# Neural-network predictions

We ran ML-r²SCAN on the (010) surface of Ga2O3 [Cc] and found that its ionization energy is 7.7 eV.
We ran ML-r²SCAN+rVV10 on the (010) surface of KNaS2O7 [P-1] and found that its ionization energy is 7.5 eV.